Estimates, from a fitted model

Columns: ML-estimated elastic constant C12 [gigapascals]; ML-estimated maximum zone-centre phonon frequency [cm-1]; ML-estimated θ_D [K]
K2SBr6: 12.9 315 150
cubic FeCoPt [Fm-3m]: 172 245 306
Zn0.03Tl0.97: 33.6 100 80.0
Cr0.6Fe0.4: 93 335 517
Hf2Cr4AgCO18: 44.0 1247 303
Rb6Cr4P3Br27: 10.3 355 128
cubic Ti0.95Zr0.05C0.91 [Fm-3m]: 110 621 903
Cu0.83Pt0.17: 145 247 317